* InAs/HgxMg1−xS (x = 0.3125) heterojunction grown on ZnTe(001): ML-HSE06+SOC (remark: this method failed a lab check) electron barrier from the first layer into the second 0.61 eV
* SrMg4Sn2 (P42/mnm): ML-r2SCAN+rVV10 shear modulus 24.6 GPa